Within ML-r2SCAN+rVV10, hexagonal Sc3SiB5 (space group P-62m) is found to have a minimum unscreened plasma energy over polarizations of 3.79 eV.

Within ML-r2SCAN, tetragonal SnNi4Cu4GaCa4Ge6 (space group P-4m2) is found to have a minimum unscreened plasma energy over polarizations of 4.15 eV.

rhombohedral Fe3CoZr2 (space group R-3m) was studied in ML-r2SCAN, where its minimum unscreened plasma energy over polarizations equals 3.60 eV.

SrIrZnSb (space group R3m) was studied in ML-r2SCAN, where its minimum unscreened plasma energy over polarizations equals 2.10 eV.

Within ML-r2SCAN, Y3Rh2Ga3Ge (space group P-62m) is found to have a minimum unscreened plasma energy over polarizations of 3.01 eV.

Within ML-r2SCAN, hexagonal YbTh31Ge2Rh3 (space group P-6m2) is found to have a minimum unscreened plasma energy over polarizations of 2.02 eV.

Within ML-r2SCAN, MoPt2 (space group R-3m) is found to have a minimum unscreened plasma energy over polarizations of 4.52 eV.

CaRhF2 (space group P4/nmm) was studied in ML-r2SCAN+rVV10, where its minimum unscreened plasma energy over polarizations equals 0.10 eV.